Within ML-r2SCAN, a dilute Ru dopant in Pt is found to have a solution enthalpy referenced to the pure solute element of -0.08 eV.